alpha-Cu₂As₂O₇; ML-r2SCAN+U; mean electron mass: 6 electron masses
C10Rb16S3 [P21]; ML-r2SCAN+rVV10; mean electron mass: 1.2 electron masses
monoclinic Sc₃VPO₉ [C2/c]; ML-r²SCAN; mean electron mass: 9 electron masses
tetragonal Hf₂GeO₆ [I4₁/a]; ML-r²SCAN; mean electron mass: 1.6 electron masses
EuGa3(ScO3)4 [C2]; ML-r²SCAN; mean electron mass: 28 electron masses
orthorhombic KLiUS₃ [Cmcm]; ML-r2SCAN+rVV10; mean electron mass: 6 electron masses
monoclinic Li₂CrCl₄ [C2/m]; ML-r2SCAN+U; mean electron mass: 4 electron masses
orthorhombic KMoO₃(OH) [P2₁2₁2₁]; ML-r2SCAN+rVV10; mean electron mass: 7 electron masses